crystal; symmetry; theory; remark; maximum zone-center phonon frequency (no LO-TO splitting) [cm-1]
In₄GeS₄; P4/nnc, no. 126; ML-r²SCAN+rVV10; without LO-TO splitting; 341
Y₂ZrCo₄RuO₁₁; R3m, no. 160; ML-r²SCAN+U; without LO-TO splitting; 705
SrFe2O4; P63; ML-DFT (r2SCAN); without LO-TO splitting; 778
barium hexafluoroiridate(IV); R3̄, no. 148; ML-DFT (r2SCAN); without LO-TO splitting; 607
Y₃AlTe₆; Cmc2₁, no. 36; ML-r²SCAN+rVV10; without LO-TO splitting; 313
In₅O₄(SeO₃)₂Cl₃; R32, no. 155; ML-DFT (r2SCAN); without LO-TO splitting; 829
FeAlBO₄; Pnma, no. 62; ML-r²SCAN+U; without LO-TO splitting; 1127
LiAl₂; Fddd, no. 70; ML-DFT (r2SCAN); without LO-TO splitting; 401
ZnCoHfSe₄; Imma, no. 74; ML-DFT (r2SCAN); without LO-TO splitting; 253
Tb2MnBeO6; R-3c; ML-PBE0; without LO-TO splitting; 814
Zn₂MnWO₆; R3, no. 146; ML-r²SCAN+U; without LO-TO splitting; 810
Zr₃Pd₄Bi₄; I4̄2m, no. 121; ML-DFT (r2SCAN); without LO-TO splitting; 194
BaMgGe; P4/nmm; ML-DFT (r2SCAN); without LO-TO splitting; 252
Mg3VO4; Cmmm; ML-PBEsol+U; without LO-TO splitting; 585
FrAl₅Ti₂O₁₂; P1̄, no. 2; ML-r²SCANh; without LO-TO splitting; 933
BiMnS₂I; C2/m, no. 12; ML-r²SCAN+rVV10; without LO-TO splitting; 304
Rb₂CdSiTeSe₃; Cm, no. 8; ML-r²SCAN+rVV10; without LO-TO splitting; 427
PbI₂Br₄; Imma, no. 74; ML-HSEsol; without LO-TO splitting; 198
Yb₂LuCoB₁₆; P3̄1m, no. 162; ML-DFT (r2SCAN); without LO-TO splitting; 1180
Sr₁₆Sc₈Ta₇NbO₄₈; P1̄, no. 2; ML-DFT (r2SCAN); without LO-TO splitting; 856
BaMg₃AgSb₇; P1, no. 1; ML-r²SCAN+rVV10; without LO-TO splitting; 242
Mg3Ti10Ga6N3; Cm; ML-DFT (r2SCAN); without LO-TO splitting; 603
Bi₁₀MnTe₇; Cmmm, no. 65; ML-r²SCAN+rVV10; without LO-TO splitting; 143
Ba2Al2O5; Imma; ML-r²SCAN+rVV10; without LO-TO splitting; 828
Cs₂GePdCl₆; C222₁, no. 20; ML-r²SCAN+rVV10; without LO-TO splitting; 356
Cs3Rb3Cd2Br10; P-1; ML-r²SCAN+rVV10; without LO-TO splitting; 187
MgCa₂O₃; Imm2, no. 44; ML-DFT (r2SCAN); without LO-TO splitting; 528
GaRuO₄; I4₁md, no. 109; ML-DFT (r2SCAN); without LO-TO splitting; 779
AgBiTe₃; R3̄m, no. 166; ML-r²SCAN+rVV10; without LO-TO splitting; 141
BiMnCr₂O₈; Pm, no. 6; ML-r²SCAN+U; without LO-TO splitting; 754
C2H6ZrO6P2; P-1; ML-r²SCAN+rVV10; without LO-TO splitting; 3262
La2MgZnS5; Cmc21; ML-DFT (r2SCAN); without LO-TO splitting; 365